Provenance: each value below was estimated by a machine-learned model emulating the named method, and none was calculated or measured. Some random noise has been added.

The surrogate HSE06 result for the binding energy (positive if they attract) (between neutral defects) of a Na–Zr defect pair (Na_{Si}–Zr_{Ge}) in zinc-blende SiGe (ordered mixed crystal) is about 2.8 eV.
For Sn(100) in contact with lithium niobate-type LiTaO$_3$(11$\bar{2}$0) across an interface containing silicon at a dose of 2.5e14 cm^-2 (remark: not checked against measurements), the surrogate r2SCAN relaxed adhesion energy (work per area to split the interface, minimized over which surface keeps the impurity) is 0.47 J/m².
Surrogate HSE06 puts the complex binding energy for neutral defects (energy cost of separating the pair) for interstitial C next to interstitial N in zinc-blende GaSb (F-43m) at 2.6 eV.
The predicted pairing energy (> 0 is attractive) for neutral pair from neutral constituents for an O–Al defect pair (O_Ge–Al_Ge) in diamond-cubic germanium (Fd-3m), using surrogate HSE06, is 1.5 eV.
Next is Sr on Si's site next to interstitial F in diamond cubic Si (Fd-3m), where surrogate HSE06 puts the E_b for neutral defects (energy released on pairing) at 2.4 eV.
Within the surrogate HSE06 approximation, the binding energy E_b (neutral pair from neutral constituents, energy cost of separating the pair) for silicon-site manganese adjacent to vanadium in an interstitial position in zinc blende SiGe (F-43m, an ordered alloy) takes the value about 3.1 eV.
For CuAu(101) bonded to Zr-terminated aluminium diboride-type ZrB$_2$(0001) with 3.8 fluorine atoms per square nanometre in between (remark: not checked against measurements), the work of separation at the surrogate r2SCAN level of theory is 1.8 J/m².
For a system consisting of antimony substituting for Si at the YGe/Si(110) interface (remark: an idealized interface), the surrogate r2SCAN bulk-to-interface segregation energy is -0.9 eV.
For the nearest-neighbour pair of tin on the Mo sublattice and hydrogen at a site normally held by Se in ML MoSe$_2$, the neutral complex binding energy at the surrogate HSE06 level of theory is 1.42 eV.
What does surrogate HSE06 give for the binding energy (positive if they attract) (between neutral defects) of a palladium–chlorine defect pair (Pd_C–Cl_i) in diamond (C)? 2.7 eV.
At the surrogate HSE06 level, the binding energy Eb (neutral pair from neutral constituents, energy released on pairing) for a F–Cl defect pair (F_i–Cl_i) in Ge is 1.0 eV.
Surrogate HSE06 binding energy of the complex (energy cost of separating the pair) for neutral defects for the Be–Li complex (Be$_\text{Si}$–Li$_\text{Si}$) in zinc blende SiGe (atomically ordered alloy): 0.3 eV.
The table lists the surrogate HSE06 binding energy E_b (positive = bound) for neutral defects for Si on the O site adjacent to a N interstitial defect in rutile tin(IV) oxide (P4₂/mnm, No. 136) as 5.7 eV.
Question: For an interface holding an amount of hydrogen equivalent to 1 ML between Pd(001) and HfO$_2$(210) (polar orthorhombic hafnia type) (remark: this method failed a lab check: a work of adhesion's change between two substrates), what is the interfacial work of separation in surrogate r2SCAN+rVV10? Answer: about 0.9 J/m².
Modelling interstitial molybdenum located at the Si(001)/Ti$_2$AlN (MAX phase) boundary (remark: an idealized interface) with surrogate r2SCAN, one finds that the segregation energy (energy change on moving the dopant from inside the semiconductor to its most stable interface site) is -2.41 eV.
Going by surrogate r2SCAN, the dopant segregation energy (positive if the dopant prefers the semiconductor interior to every interface site) for the Ti$_5$Sn$_3$/Si(111) heterointerface hosting zirconium at an interstitial site (remark: an idealized interface) should be -3.0 eV.
